Approximate values from a learned model for real and hypothetical materials:

[an ML model of a learned potential] amorphous 87.4SiO2·9.3Y2O3·3.3SrO: mass per unit volume = 2.73 g/cm3
[an ML model of a learned potential] a-Si5Sb17Se78: mass per unit volume = 4.52 g/cm3
[an ML model of a learned potential] amorphous 61MgO·27TiO2·12SiO2: mass per unit volume = 3.37 g/cm3
[an ML model of a learned potential] a-Si40Te60: mass per unit volume = 4.13 g/cm3
[an ML model of a learned potential] a-Ge12Si24As23Se5S36: mass per unit volume = 2.83 g/cm3
[an ML model of a learned potential] a-Si29.6La4.3Mg1.8O58.6N5.8: mass per unit volume = 2.86 g/cm3
[an ML model of a learned potential] amorphous 46.6Al2O3·16.9La2O3·30.5SiO2·5.9Ta2O5: mass per unit volume = 4.05 g/cm3
[an ML model of a learned potential] a-Ga37Ge41Si8Te14: mass per unit volume = 4.89 g/cm3